Rh4Pd3Al [Fmm2, #42]
functional: ML-DFT (r2SCAN)
imaginary dielectric function ε2 (interband only) at 2 eV: 25

BaCu11Si4Sn [I4/mcm, #140]
functional: ML-DFT (r2SCAN)
imaginary dielectric function ε2 (interband only) at 2 eV: 22

Pd6GaSb [P4/mmm, #123]
functional: ML-DFT (r2SCAN)
imaginary dielectric function ε2 (interband only) at 2 eV: 37

ThMgGa4 [Immm, #71]
functional: ML-DFT (r2SCAN)
imaginary dielectric function ε2 (interband only) at 2 eV: 30

Ta4Ni2OsRu3Rh2 [P2_1/m, #11]
functional: ML-DFT (r2SCAN)
imaginary dielectric function ε2 (interband only) at 2 eV: 31

Mg3Cd3Ni [Cmmm, #65]
functional: ML-DFT (r2SCAN)
imaginary dielectric function ε2 (interband only) at 2 eV: 23

CaHf6Al2Fe2B4 [P4/mmm]
functional: ML-DFT (r2SCAN)
imaginary dielectric function ε2 (interband only) at 2 eV: 20

La2PdAl7 [P-4m2]
functional: ML-DFT (r2SCAN)
imaginary dielectric function ε2 (interband only) at 2 eV: 27